Machine-learning estimates (not calculations):

At the ML-DFT (PBEsol) level, Cr<sub>3</sub>Ir<sub>3</sub>Ga<sub>2</sub> [P4/mmm] shows an estimated energy band gap of 0.0 eV. According to ML-DFT (r2SCAN), EuPd3N [Pm-3m] has an estimated energy band gap of 0.0 eV. According to ML-r²SCAN+rVV10, LiZr<sub>2</sub>RhIrCuGe<sub>2</sub> [P-4m2] has an estimated energy band gap of 0.7 eV. According to ML-r²SCAN+rVV10, ordered InSe<sub>0.5</sub>S<sub>2.5</sub> [P1] has an estimated energy band gap of 1.8 eV. At the ML-DFT (r2SCAN) level, Ta<sub>4</sub>Nb<sub>4</sub>Cr<sub>3</sub>Fe<sub>9</sub>Ru [I4/mmm] shows an estimated energy band gap of 0.0 eV. According to ML-r²SCAN+rVV10, Ca<sub>6</sub>Te<sub>3</sub>SeS<sub>2</sub> [C2/m] has an estimated energy band gap of 1.8 eV. According to ML-r²SCAN+rVV10, AgZn<sub>2</sub>AlS<sub>4</sub> [I-42m] has an estimated energy band gap of 2.4 eV. At the ML-r²SCAN+rVV10 level, Ca2Si2Bi [P4/mbm] shows an estimated energy band gap of 0.0 eV. According to ML-DFT (r2SCAN), CaMn<sub>4</sub>As<sub>12</sub> [Im-3] has an estimated energy band gap of 0.0 eV. According to ML-r²SCAN+rVV10, antimony sulfide [P-1] has an estimated energy band gap of 1.9 eV. According to ML-DFT (r2SCAN), Ti15CrAl16 [P4/mmm] has an estimated energy band gap of 0.0 eV. According to ML-DFT (r2SCAN), SrAlAtO<sub>6</sub> [P-31c] has an estimated energy band gap of 2.0 eV.